Q: What does ML-r2SCAN+D3 give for As-S-Sb-Ga glass (29 at.% S, 20 at.% Sb and 12 at.% Ga, balance As) (remark: a learned potential made the glass)?
A: The estimated gap without tail states is 1.33 eV.

Q: What does ML-r2SCAN+rVV10 give for 1L PdS2 contacted by AuAl2(111)?
A: The unrelaxed work of separation is 1.42 J/m².

Task: estimate the ML-r2SCAN meta-GGA result for Pd2Ga on Ge(001).
Answer: interface energy 0.67 J/m²

Task: estimate the ML-r2SCAN+rVV10 result for indium titanium calcium oxide glass (In0.67Ti0.3Ca0.03O1.635) (remark: a learned potential made the glass).
Answer: Young's modulus 109 GPa

Task: estimate the ML-r2SCAN meta-GGA result for ordered FrCs1.5K1.5Na4Te4 (space group Pm).
Answer: shear modulus 8.2 GPa

Q: What does ML-HSE06 + SOC give for the junction between In0.5Ga0.5P and AlP on a (001) GaP substrate (remark: this method failed a lab check)?
A: The electron barrier from the first layer into the second is -0.43 eV.

Q: What does ML-r2SCAN meta-GGA give for the (01-12) face of Hf2Ta30In7Ir35Ru (space group R3m)?
A: The adsorption energy of F by r2SCAN is -2.10 eV.

Task: estimate the ML-r2SCAN+rVV10 result for a film of Sb(0001) on La2SiO5(100) (X1 oxyorthosilicate structure) (remark: this method failed a lab check).
Answer: work of separation 0.38 J/m²

Task: estimate the ML-r2SCAN+rVV10 result for AuIn31P31I (space group R3m).
Answer: shear modulus 30.7 GPa

Q: What does ML-r2SCAN+rVV10 give for C14H12N2O (space group P-3)?
A: The mean electron mass is 5.5 m_e.

Task: estimate the ML-r2SCAN meta-GGA result for HfZn2Cd3WO10 (space group P4/nmm).
Answer: electronic permittivity 4.87

Task: estimate the ML-r2SCAN+rVV10 result for AgBr (space group P63mc) (remark: without LO-TO splitting).
Answer: top optical phonon 143 cm-1